Estimates, from a fitted model

For each compound: ML-estimated Poisson's ratio; ML-estimated isotropic shear modulus [GPa]; ML-estimated elastic modulus [gigapascals]; ML-estimated characteristic Debye temperature [kelvins]
Y<sub>3</sub>Ir<sub>2</sub> 0.36 29.0 80 207
Ti<sub>0.85</sub>La<sub>0.15</sub> 0.32 34.4 90 308
CaFe2Al10 0.23 58 150 490
CsMnN<sub>2</sub> 0.29 20.9 55 240
Ti<sub>0.98</sub>Hf<sub>0.02</sub>Nb<sub>4</sub>CN<sub>4</sub> 0.25 180 450 625
Pt<sub>0.95</sub>Ir<sub>0.05</sub> 0.39 64 170 232
Co2B2N (Cmmm) 0.29 125 320 627
Al<sub>0.8</sub>Co<sub>6.32</sub>W<sub>0.44</sub>Mo<sub>0.44</sub> (Pm-3m, No. 221) 0.29 94 250 458
Co2SnO 0.31 64 170 355
Nb<sub>0.37</sub>O<sub>0.94</sub>Ta<sub>0.63</sub> 0.28 127 320 425
Gd0.94Ho0.06 0.25 22.4 55 176
Fe<sub>2</sub>Hf<sub>0.97</sub>Nb<sub>0.03</sub> 0.25 84 210 384
SeSn<sub>4</sub> 0.32 19.2 53 180
Zr0.9Ca0.1O2 (P-3m1) 0.30 84 220 571
GdTiNbO<sub>6</sub> 0.30 67 170 473
La3In11Cu12 0.29 39.0 100 275
Nb<sub>0.92</sub>V<sub>0.08</sub>C<sub>0.964</sub> 0.22 203 480 776
Ti6V4C7Sb3 0.25 102 260 517
Mg<sub>2.9</sub>Cu<sub>0.1</sub>As<sub>1.4925</sub>Bi<sub>0.4975</sub>Te<sub>0.01</sub> 0.30 22.7 58 259
Sm<sub>2</sub>SrFe<sub>2</sub>O<sub>7</sub> 0.30 74 190 448
HHfCN 0.27 72 180 398
CrCoPd 0.30 78 210 390